Moreover, Mn0.9Cu0.1F2 has an ML-estimated elastic constant C11 of 123 GPa.

Moreover, Al0.97Ga0.03Sb has an ML-estimated elastic constant C11 of 87 GPa.

Moreover, TmBe13 (space group Fm-3c) has an ML-estimated elastic constant C11 of 339 GPa.

Moreover, YZn1.4775B0.4925 has an ML-estimated elastic constant C11 of 153 GPa.

Moreover, Mg2AlSbO6 has an ML-estimated elastic constant C11 of 343 GPa.

Moreover, Fe0.4Ru0.6 has an ML-estimated elastic constant C11 of 416 GPa.

Moreover, Mo0.1W0.9B4.2 has an ML-estimated elastic constant C11 of 587 GPa.